ML estimates (not calculations):

With ML-r2SCAN, we obtain for Co₂SnY (P6₃/mmc) an interband imaginary permittivity ε″ at 1.5 eV of 20. Calculations on IrNi₄PtS₈ (R-3m) with ML-r2SCAN yield an elastic stiffness C12 of 75 GPa.